Learned estimates of DFT results (not calculations).

Calculations on a cubic CeO2(111)/orthorhombic Sr3Sn2O7(100) stack, coincidence cell 2 with ML-r2SCAN+rVV10 with HSE06 band edges yield a valence band offset ΔE_v (positive if lower in the substrate) of -0.5 eV.

With ML-r2SCAN+rVV10, we obtain for lanthanum lead oxynitride glass (Pb/(La+Pb) = 0.39, N/(N+O) = 0.23) (remark: a learned potential made the glass) a density (d) of 6.9 g/cm^3.

With ML-r2SCAN meta-GGA, we obtain for a (001)-oriented CuCaScGaSnO3 surface (space group P4/nmm) a work function φ of 4.5 eV.

Calculations on Ge0.08As0.41Se0.51 glass with ML-r2SCAN+D3 (remark: a learned potential made the glass) yield an energy of formation per atom of 0.0 eV per atom.

Calculations on Hf3MoY4 (space group P42/nbc) with ML-r2SCAN meta-GGA yield an E_form of 0.1 eV per atom.

With ML-r2SCAN meta-GGA, we obtain for LiScHfS4 (space group P2/c) an effective mass of a hole (m*_h) of 0.8 m_e.

Calculations on crystalline Ru3ZrC4 on amorphous HfO2 with ML-r2SCAN meta-GGA (remark: a learned potential made the glass; this method failed a lab check) yield an effective workfunction Φ_eff of 4.1 eV.

With ML-r2SCAN+rVV10, we obtain for R-3m PtCoO2(0001) on Fm-3m NdSe(100) (remark: this method failed a lab check) a work per unit area to separate the interface into two free surfaces of 4.1 J/m2.